ML estimates for real and hypothetical materials (not first-principles results).

formula, space group, method, mass per unit volume [g/cc]
Th2CdZnAs2N2, R-3m, ML-r²SCAN+rVV10, 8.62
ZrTi5CoIr3, C2, ML-r²SCAN, 10.3
C19H17NaO19Zn3, C2/m, ML-r²SCAN+rVV10, 2.16
Ba4Mo3O13, Fm-3m, ML-r²SCAN, 5.45
Cu3NiO6, P-3m1, ML-r²SCAN+U, 5.63
Ca2NiCuO, P4/mmm, ML-r²SCAN, 4.30
Ba4LaTa3O12, Im-3m, ML-r²SCAN, 7.75
CsCa2Sr(CN2)(N3)F4, Cmme, ML-r²SCAN+rVV10, 3.49